Surrogate-model predictions

| Crystal | Symmetry | Case | Theory | Result |
|---|---|---|---|---|
| sapphire (Al2O3) | - | Ag_Al-C_O pair | estimated HSE06 | complex binding energy, Ag_Al(-1) + C_O(+4) → Ag_Al–C_O(+3) 4.39 eV |
| β-Ga2O3 | - | interstitial Li next to interstitial Ni | ML-HSE06 | binding energy (positive if they attract) (Fermi level at the conduction band's bottom) 0.19 eV |
| hafnon, HfSiO4 | - | Nb on Hf's site next to Si on Hf's site | surrogate HSE06 | fixed-charge binding energy for Nb_Hf(-1) + Si_Hf(-2) → Nb_Hf–Si_Hf(-3) -0.13 eV |
| wurtzite ZnO | P63mc | single C interstitial adjacent to Al on the Zn sublattice | ML-HSE06 | energy lowering upon pairing, Al_Zn(+1) + C_i(0) → Al_Zn–C_i(+1) 0.07 eV |